Estimates, from a fitted model

Columns: ML-estimated lattice constant a [Å]; ML-estimated formation enthalpy [eV/atom]; ML-estimated Debye θ [K]; ML-estimated thermal conductivity κ [W/(m K)]
CuGeF6 (R-3, No. 148) is 5.196, -2.39, 332, 3.28
Hf2NiSb3 (P-4m2, No. 115) is 4.006, -0.58, 270, 14.6
Mg1.7Cd1.3P2 (P4_2/nmc, No. 137) is 5.362, -0.58, 321, 2.96
CdIrNi4 (F-43m, No. 216) is 5.277, -0.04, 329, 28.5
Ag12As5 (I4/m, No. 87) is 9.33, 0.02, 200, 13.8
SiNiF6 (R-3, No. 148) is 5.155, -2.97, 494, 4.86
CuAl0.29Bi0.71Te2 (I-42d, No. 122) is 7.46, -0.26, 171, 0.91
Rh0.8W0.2Ti2 (P6_3/mmc, No. 194) is 5.838, -0.48, 339, 9.8
Sm2Cu15Cs2 (R-3m, No. 166) is 5.794, -0.03, 203, 23.5
CeRh5 (P6/mmm, No. 191) is 5.074, -0.35, 320, 25.6
KTi2ReO6 (P4mm, No. 99) is 5.005, -2.64, 467, 3.17
YbGe (Fm-3m, No. 225) is 6.000, -0.80, 232, 13.2
CeTlSe2 (R-3m, No. 166) is 4.351, -1.56, 172, 1.06
BaBe4Al2Te8 (F-43m, No. 216) is 9.12, -0.69, 224, 2.29
Gd4CGa3 (I4/mcm, No. 140) is 6.79, -0.66, 258, 4.58
Ba0.0921Sr0.2149Eu0.692Ti1.01O2.95 (Pm-3m, No. 221) is 4.237, -3.46, 533, 2.69